ML estimates for real and hypothetical materials

MgDyGaTe4 (space group I-4, tetragonal), temperature: 300
functional: ML-r2SCAN
isotope-pure κ_ph at T = 300 K, averaged over directions (BTE, r2SCAN): 1.1 W/(m·K)

VAsPN5 (space group C2, monoclinic)
functional: ML-r2SCAN
compression modulus: 78 GPa

Na3YP2 (space group P21/c, monoclinic), P_i defect
functional: ML-HSE06
remark: further charges may be stable
donor level (+/0) above E_v: 0.5 eV

Mg2SnSe4 (space group Pnma), (010) surface
functional: ML-r2SCAN
surface formation energy: 0.4 J/m^2